Learned estimates of DFT results (not simulated directly)

ML-r²SCAN+rVV10 with HSE06 band edges run on Ge2OTe [Pmc21], F on Te's site, in the growth that favours it most (remark: further charges may be stable) finished: defect formation enthalpy with the Fermi energy at midgap = 0.96 eV
ML-r²SCAN run on HfGe2N4 [R-3m] finished: static dielectric constant κ = 15.9
ML-r²SCAN+rVV10 with HSE06 band edges run on LaInO3 (100)–Sb (0001) interface finished: Schottky barrier height for electrons = 1.46 eV
ML-r²SCAN+rVV10 run on bilayer SrB2Se6 (remark: this method failed a lab check) finished: interfacial work of separation = 0.353 J/m2
ML-r²SCAN run on Sr3Ca3MnSnO8 [I-43m], T = 300 K finished: κ_lat without phonon-isotope scattering = 3.04 W/(m·K)
ML-r²SCAN run on LaAu3C3 (lanthanum gold carbide) [C2/m], (31-1) surface finished: work function = 3.82 eV
ML-r²SCAN+rVV10 run on Tl2BaSnTe4 (thallium barium tin telluride) [Pnma], (101) surface finished: surface energy σ = 0.32 J/m2
ML-r²SCAN run on Be15Al4B6 [P4/mbm], (211) surface finished: work function = 4.32 eV
ML-r²SCAN+rVV10 run on Al(111) on TiO2-ended SrTiO3(001) (cubic perovskite structure) (remark: this method failed a lab check) finished: ideal work of separation (W_sep) = 1.32 J/m2
ML-r²SCAN+rVV10 run on ZrSiS contact to 1L-Bi2Te3 finished: W_ad (unrelaxed) = 0.31 J/m2
ML-r²SCAN+rVV10 run on Ba2TeS [R-3m] finished: K_0 = 38.2 GPa
ML-HSE run on Cs3AtO4 [Imm2] finished: predicted band gap = 3.26 eV
ML-r²SCAN+U run on Ca2CoSbO6 [P21/c] finished: valence-band hole effective mass = 2.46 mₑ
ML-r²SCAN run on intermetallic Ti4Ga5Zn [P4/mmm] finished: plasma frequency = 4.12 eV
ML-DD-RSH-CAM run on LiTaTeO6 [P-31c], interstitial O (remark: further charges may be stable) finished: E(0/-1) - E_VBM = 4.33 eV
ML-r²SCAN and r²SCAN+rVV10 run on C2H2O4Zn [P2_12_12_1] finished: electronic dielectric constant = 2.61
ML-r²SCAN+rVV10 with HSE06 band edges run on P4/nmm SrHBr(001) on Fm-3m CaF2(110) finished: VBO (film relative to the substrate) = 2.18 eV
ML-r²SCAN+rVV10 with HSE06 band edges run on Fm-3m Al (110) deposited on Pnma CaZrO3 (100) (remark: this method failed a lab check) finished: Schottky barrier height for electrons = 1.17 eV
an ML model of a learned potential run on germanium-selenium-sulfur glass (23 at.% Ge, 60 at.% Se and 17 at.% S) finished: mass density ρ_m = 3.55 g/cm³
ML-GGA-PBEsol run on YTh3N3 (yttrium thorium nitride) [Cm], (201) surface finished: surface energy σ = 1.31 J/m2
ML-r²SCAN run on Ca2TaO3N [Immm] finished: shear modulus G = 90 GPa
ML-r²SCAN+rVV10 run on KPbBr3 (potassium lead bromide) [Cmcm], temperature: 300 finished: isotropic average of the lattice thermal conductivity tensor at 300 K without isotopic disorder (phonon Boltzmann equation, r2SCAN meta-GGA) = 0.57 W/(m·K)
ML-r²SCAN run on V2Ga5 on c-BN(001) finished: energy per unit interface area = 4.09 J/m2
ML-r²SCAN+rVV10 run on Sc29.9Al14.1O36.4N19.6 glass (remark: a learned potential made the glass) finished: per-atom formation energy = -2.87 eV/atom
ML-r²SCAN run on Cu [P6_3/mmc], dilute-limit Zr incorporation finished: enthalpy of dissolution of the solute from its elemental form = 0.57 eV
ML-r²SCAN+rVV10 run on TaSe2 contact to 1L-MoSe2 finished: W_ad (unrelaxed) = 0.32 J/m2
ML-HSE run on Rb2Se2 (rubidium selenide) [P-62m], Sb-for-Se substitution (remark: further charges may be stable) finished: E(0/-1) - E_VBM = 1.70 eV
ML-HSE06 with spin–orbit coupling run on In0.5625Ga0.4375As0.875P0.125–In0.6875Al0.3125As0.75P0.25 heterointerface, coherently strained to (001)-oriented In0.875Al0.125As (remark: this method failed a lab check) finished: CBO (second layer relative to the first layer) = 0.37 eV
an ML model of a dielectric-dependent hybrid with spin–orbit coupling run on La0.5Y0.5InO3/Ba0.5Pb0.5ZrO3 on PbZrO3(001) (remark: this method failed a lab check) finished: VBO (first layer relative to the second layer) = -0.38 eV
ML-r²SCAN+rVV10 with HSE06 band edges run on I4/mmm Li2CN2 (101) deposited on Pnma Sb2S3 (100) finished: VBO (film relative to the substrate) = -0.07 eV
ML-r²SCAN run on ThSiSeS3 [C2], (100) surface finished: VBM depth below vacuum = 6.37 eV
ML-HSE run on Sr2MgMoO6 (strontium magnesium molybdenum oxide) [Fm-3m], (110) surface, from the bulk band edges finished: VBM depth below vacuum = 7.08 eV